Estimated by a model fitted to DFT

formula, theory, remark, work of separation [J/m²]
P4/mmm MnAl(001) on R-3m Sr2NI(11-20), ML-predicted r²SCAN+rVV10, this method failed a lab check: work of separation, 1.25
monoclinic Nb2Se3(10-1)/pyrochlore Lu2Sn2O7(110) stack, ML-predicted r²SCAN+rVV10, this method failed a lab check: work of separation, 1.04
CsCl-type PrCd(110)/α-Pt2Si(101) stack, ML-predicted r²SCAN+rVV10, -, 2.91
cubic YN(100)/TiO2(100) [P4_2/mnm] stack, ML-predicted r²SCAN+rVV10, -, 0.84
cubic TiRu(110)/cubic RhSi(100) stack, ML-predicted r²SCAN+rVV10, -, 4.1
I4/mcm Ta2Si(101) on Pm-3m NbIr3(100), ML-predicted r²SCAN+rVV10, -, 5.39
α-MoB(001)/rhombohedral AgScO2(01-12) stack, ML-predicted r²SCAN+rVV10, this method failed a lab check: work of separation, 1.87
tetragonal Zr3Te(110)/cubic TmAu(110) stack, ML-predicted r²SCAN+rVV10, -, 2.78
perovskite YScO3(100)/cubic Ge(110) stack, ML-predicted r²SCAN+rVV10, -, 1.34
cubic ZnS(110)/rhombohedral ZnPtF6(01-12) stack, ML-predicted r²SCAN+rVV10, -, 0.57
tetragonal CdSnAs2(110)/orthorhombic Si2CN4(100) stack, ML-predicted r²SCAN+rVV10, -, 0.81
Pmmn RuB2(100) on I4/mcm Ta2Si(101), ML-predicted r²SCAN+rVV10, -, 4.21
rock-salt LiI(100)/orthorhombic Ag2GeS3(100) stack, ML-predicted r²SCAN+rVV10, -, 0.24
orthorhombic YGe(010)/fcc Cu(100) stack, ML-predicted r²SCAN+rVV10, -, 2.55
cubic ScAl3(100)/bcc Li(111) stack, ML-predicted r²SCAN+rVV10, -, 1.95
tetragonal BaTe2(112)/cubic SrF2(110) stack, ML-predicted r²SCAN+rVV10, -, 0.58